compound & space group & system & functional & remark & result \\
\hline
AlInO5Pt & C2/m, #12 & - & ML-DFT-r2SCAN & - & formation enthalpy -1.8 eV atom⁻¹ \\
LuNiSb & F-43m, #216 & temp. 300 K & ML-DFT-r2SCAN & - & monoisotopic lattice thermal conductivity 12 W/(m·K) \\
Zn(0001)/ML HfSe2 & - & - & ML-r2SCAN+rVV10 & - & rigid work of separation 0.5 J m-2 \\
BeTiO3 on top of Si & - & - & ML-r2SCAN with hybrid band edges & a learned potential made the glass; this method failed a lab check & conduction band offset (CBO, the insulator relative to the semiconductor) 0.4 eV \\
AuGa3Sc2 & P3m1, #156 & Au and Ga on each other's sites, charge: 0 & ML-DFT-r2SCAN & - & swap energy ΔE_swap for two nearby atoms 0.6 eV \\
Cu2Mg(AsO4)2 & P-1 & - & ML-r2SCAN and HSE06 & - & static εr 8 \\
(10-14)-oriented Ca2IrSi surface & R3m, #160 & - & ML-DFT-r2SCAN & - & specific surface energy 0.7 J m-2 \\
Ge2SeTe & R3m, #160 & gallium replacing germanium, growth conditions most conducive to defect formation & ML-r2SCAN+rVV10 with HSE06 band edges & further charges may be stable & formation energy with the Fermi level at midgap 0.5 eV \\
BiNbS4 & P-1, #2 & temp. 300 K & ML-DFT-r2SCAN & - & monoisotopic lattice thermal conductivity 1.6 W/(m·K) \\
CuSe2(010)/SiGe(110) interface & - & - & ML-r2SCAN+rVV10 & this method failed a lab check & interfacial work of separation 1.5 J m-2 \\
Ga2NaO11Sb3 & Pn-3, #201 & - & ML-DFT-r2SCAN & - & incompressibility 178 GPa \\
La3P2Rh7 & P-421m, #113 & - & ML-DFT-r2SCAN & - & estimated band-gap energy 0.0 eV \\
LaNi2 & Fd-3m, #227 & - & ML-DFT-r2SCAN & - & electrical resistivity at 300 K 31 μΩ·cm \\
BaF6Ge & F-43m, #216 & - & ML-DFT-r2SCAN & - & estimated band-gap energy 7.3 eV \\
Zn0.75Cd0.25Se0.6875Te0.3125/In0.1875Al0.8125As0.5625Sb0.4375 on InP(110) & - & - & ML-HSE06 + spin-orbit coupling & this method failed a lab check & conduction band offset of the second layer with respect to the first layer 0.5 eV \\
amorphous Si0.78Sr0.18Al0.04O1.8 & - & - & ML-r2SCAN with HSE06's shift & a learned potential made the glass; this method failed a lab check & estimated Tauc optical gap 6.7 eV \\